Estimates for ideal, clean interfaces

cubic HfRu(100)/cubic V₃Si(110) by ML-predicted r2SCAN+rVV10 → work of separation 5.3 J/m²
B₂₇-TiB(210)/tetragonal Cs₂HgO₂(001) by ML-predicted r2SCAN+rVV10 (remark: this method failed a lab check: work of separation) → work of separation 1.25 J/m²